Estimates, from a fitted model

# ML-estimated elastic constant c44 [GPa]; ML-estimated melting point [kelvins]; ML-estimated formation enthalpy [eV/atom]; ML-estimated polycrystalline bulk modulus [GPa]; ML-estimated linear thermal expansion coefficient [10⁻⁶ K⁻¹]
cubic Fe0.5658Sc0.3772O (Fm-3m) = 47 1820 -2.48 150 9.2
K4TiO4 = 13 1176 -2.33 39 23.7
TiCr = 46 1886 -0.04 140 8.7
Li0.4Na0.6F = 34 1083 -3.08 54 32.9
Al3B2Sb5 = 49 1145 -0.01 72 5.1
Ba0.25Sr0.75 = 9 978 -0.02 11 21.5
Ti4CoO9 = 76 1831 -3.00 180 8.1
CsRb3CdSb3F21 = 10 731 -2.67 17 26.7
Cs2K3PtI3Cl6 = 6.4 698 -1.55 12 40.0
KSe2 = 7.1 666 -0.73 15 32.4
HoO2Ca2C = 57 1974 -2.40 100 10.1
Rb2TePtS = 13 1054 -0.96 32 26.1
hexagonal NbB1.791Ni0.199 (P6/mmm) = 200 2672 -0.75 270 6.9
CrSnPt2 = 69 1495 -0.46 170 11.1
GdB2Rh2N = 63 1947 -0.85 210 7.2
hexagonal Mn2.21Sn1.79 (P63/mmc) = 49 1113 -0.08 66 18.4